Estimates for ideal, clean interfaces

[surrogate r2SCAN+rVV10] hexagonal MnSb(10-10)/FeSi-type PdGa(100) junction: ideal work of separation = 1.5 J/m^2
[surrogate r2SCAN+rVV10] Pm-3m TiTc(110) on R-3m RbLaS2(0001) (remark: this method failed a lab check: work of separation): ideal work of separation = 0.3 J/m^2
[surrogate r2SCAN+rVV10] I4/mmm Rb2HgO2(001) on P42/nmc HfO2(001): ideal work of separation = 0.29 J/m^2
[surrogate r2SCAN+rVV10] B2 LiTl(110)/cubic Ta3Al2C(100) junction: ideal work of separation = 2.14 J/m^2